Properties predicted by machine learning for real and hypothetical materials (not simulated directly).

According to ML-r2SCAN+rVV10 with HSE06 band edges, the BeAl2O4(101) (olivine type)–Rh(001) interface has an electron barrier of 4.9 eV.
According to ML-r2SCAN, Na3YLa2S6 (space group C2/m, no. 12) has a hole mass of 1.6 m_e.
At the ML-r2SCAN level, amorphous Ta51Si49 oxynitride with 35% N (remark: a learned potential made the glass) shows a formation energy of -2.2 eV/atom.
According to ML-r2SCAN, C11H9CdN7O4 (space group P-1, no. 2) (remark: without LO-TO splitting) has a highest zone-center phonon frequency of 3189 cm⁻¹.